Surrogate-model predictions

According to ML-HSE, interstitial Nb (Nbᵢ) diffusion in zinc-blende aluminum arsenide (space group F4̄3m, #216) (charge state 0) has a migration barrier of 1.85 eV.
According to surrogate r²SCAN, interstitial W (Wᵢ) diffusion in rhombohedral yttrium oxyfluoride (space group R3̄m, #166) (charge state 0) has a migration barrier of 1.92 eV.
At the estimated r²SCAN level, migration of the In_Si–V_Si pair in 4H-silicon carbide (space group P6₃mc, #186) (charge state 0) shows a migration barrier of 5.95 eV.
At the ML-estimated r²SCAN level, interstitial Pd (Pdᵢ) diffusion in zinc-blende gallium antimonide (space group F4̄3m, #216) (charge state +1) shows a migration barrier of 0.22 eV.
At the ML-r²SCAN level, Sc migration by the interstitial mechanism in Y2O3 (space group Ia-3) (bixbyite, charge +1) shows a migration barrier of 1.67 eV.
At the ML-predicted r²SCAN level, interstitial Mn (Mnᵢ) diffusion in monoclinic hafnium oxide (space group P2₁/c, #14) (charge state 0) shows a migration barrier of 2.41 eV.
At the ML-estimated r²SCAN level, migration of the H_Ag–V_Ag pair in fcc silver (space group Fm3̄m, #225) shows a migration barrier of 0.38 eV.
At the ML-predicted r²SCAN level, interstitial Te (Teᵢ) diffusion in orthorhombic disilicon dinitride oxide (space group Cmc2₁, #36) (charge state -2) shows a migration barrier of 1.03 eV.
According to ML-estimated r²SCAN, migration of the S_Ti–V_Ti pair in hcp titanium (space group P6₃/mmc, #194) has a migration barrier of 1.13 eV.
At the estimated r²SCAN level, migration of the Ti_B–V_B pair in zinc-blende boron arsenide (space group F4̄3m, #216) (charge state -1) shows a migration barrier of 3.67 eV.
According to ML-r²SCAN, Cu migration by the interstitial mechanism in Sc2O3 (space group Ia-3) (bixbyite, charge +2) has a migration barrier of 1.29 eV.
According to estimated r²SCAN, Fe migration by the interstitial mechanism in InGaZnO4 (space group P2/m) (ordered crystalline, charge 0) has a migration barrier of 0.52 eV.
According to ML-estimated r²SCAN, interstitial vanadium diffusion in zinc-blende gallium arsenide (space group F4̄3m, #216) (charge state +3) has a migration barrier of 1.3 eV.
According to ML-r²SCAN, interstitial Bi (Biᵢ) diffusion in zinc-blende boron nitride (space group F4̄3m, #216) (charge state +3) has a migration barrier of 3.7 eV.
At the ML-estimated r²SCAN level, interstitial Co (Coᵢ) diffusion in rhombohedral lanthanum aluminate (space group R3̄c, #167) (charge state +2) shows a migration barrier of 2.41 eV.
According to ML-predicted r²SCAN, Te migration by the vacancy mechanism in Ge (space group Fd-3m) (diamond-cubic, on Ge's site, paired with a vacancy of Ge, charge +1) has a migration barrier of 1.26 eV.
At the surrogate r²SCAN level, Ge migration by the vacancy mechanism in TaC (space group Fm-3m) (rock-salt, on Ta's site, paired with a vacancy of Ta) shows a migration barrier of 4.45 eV.
According to estimated HSE, migration of the S_C–V_C pair in diamond-cubic carbon (space group Fd3̄m, #227) (charge state +1) has a migration barrier of 7.85 eV.
According to surrogate HSE, migration of the In_Zn–V_Zn pair in zinc-blende ZnSe (space group F4̄3m, #216) (charge state -1) has a migration barrier of 1.59 eV.
According to surrogate HSE, Ca migration by the interstitial mechanism in CdTe (space group F-43m) (zinc-blende, charge +2) has a migration barrier of 0.99 eV.
According to estimated r²SCAN, interstitial In (Inᵢ) diffusion in bulk 2H-tungsten disulfide (space group P6₃/mmc, #194) (charge state +1) has a migration barrier of 1.47 eV.
At the ML-HSE level, interstitial vanadium diffusion in zircon-type ZrSiO₄ (space group I4₁/amd, #141) (charge state +5) shows a migration barrier of 1.29 eV.
According to ML-r²SCAN, interstitial O (Oᵢ) diffusion in fcc aluminum (space group Fm3̄m, #225) has a migration barrier of 0.96 eV.
According to ML-r²SCAN, migration of the As_O–V_O pair in hexagonal lanthanum oxide (space group P3̄m1, #164) (charge state +3) has a migration barrier of 1.81 eV.
According to ML-estimated r²SCAN, interstitial O (Oᵢ) diffusion in wurtzite aluminum nitride (space group P6₃mc, #186) (charge state +2) has a migration barrier of 2.13 eV.
According to surrogate HSE, vanadium migration by the interstitial mechanism in Ga2O3 (space group C2/m) (β-phase, charge +5) has a migration barrier of 1.11 eV.
According to estimated HSE, Ga migration by the interstitial mechanism in BeO (space group P63mc) (wurtzite, charge +3) has a migration barrier of 1.48 eV.
According to estimated HSE, migration of the As_O–V_O pair in tetragonal strontium titanate (space group I4/mcm, #140) (charge state +1) has a migration barrier of 1.48 eV.
At the ML-estimated HSE level, interstitial Fe (Feᵢ) diffusion in bixbyite indium oxide (space group Ia3̄, #206) (charge state 0) shows a migration barrier of 0.8 eV.
At the surrogate r²SCAN level, interstitial Ti (Tiᵢ) diffusion in β-silicon nitride (space group P6₃/m, #176) (charge state 0) shows a migration barrier of 0.5 eV.
At the ML-r²SCAN level, interstitial W (Wᵢ) diffusion in zinc-blende ZnTe (space group F4̄3m, #216) (charge state +1) shows a migration barrier of 1.1 eV.
At the ML-predicted r²SCAN level, interstitial S (Sᵢ) diffusion in corundum alumina (space group R3̄c, #167) (charge state 0) shows a migration barrier of 1.5 eV.